The following values are all machine-learning estimates of the named functional's results, rather than calculations or measurements. Some random noise has been added.

The segregation energy per atom (most stable interface position minus a position inside the semiconductor) for substitutional Zn on the Si site at the interface of ZrC (rock salt) on SiGe(001) (remark: an idealized interface), according to estimated r²SCAN, is -1.3 eV.
Estimated r²SCAN predicts the segregation energy (minimum dopant energy over interface sites minus its energy within the semiconductor) for Se on a host lattice site placed at the MnSi (FeSi type)-on-Ge(001) interface (remark: an idealized interface) to be -2.51 eV.
In the estimated r²SCAN description of the C_Si substitutional defect at the Si(001) face beneath a layer of Pb (remark: an idealized interface), the best-site segregation energy is -0.2 eV.
Estimated interface segregation energy (lowest-energy interface site minus semiconductor bulk site) for the In-on-Si substitution at the interface of Si(110) with an overlayer of TiAl (L10) (remark: an idealized interface) (estimated r²SCAN): -1.3 eV.
The entry for an extra Au atom between lattice sites sitting between the TaRh$_{3}$ (relaxed from COD 1537859) film and the Si(001) surface (remark: an idealized interface) records the estimated r²SCAN interface segregation energy as -2.0 eV.
The table lists the estimated r²SCAN segregation energy (best interface site versus semiconductor bulk, negative values favour pile-up) for interstitial Au at the buried interface of CoSi$_{2}$-covered Ge(001) (remark: an idealized interface) as -2.8 eV.
When one Bi atom in place of a host Si atom at the SiGe$_{3}$(001) face beneath a layer of amorphous Hf$_{0.7}$Ga$_{0.3}$O$_{1.85}$ (remark: an idealized interface; a learned potential made the glass) is treated with estimated r²SCAN, the dopant segregation energy is -0.49 eV.
We report the estimated r²SCAN segregation energy (best interface site versus semiconductor bulk, negative values favour pile-up) for the Ca (fcc)/Si(001) heterointerface hosting vanadium at an interstitial site (remark: an idealized interface) as -1.4 eV.
Using estimated r²SCAN, we find that the best-site segregation energy for an extra Zn atom between lattice sites at the junction of NbAu$_{2}$ (relaxed from COD 1510446) and Si(111) (remark: an idealized interface) is about -1.9 eV.
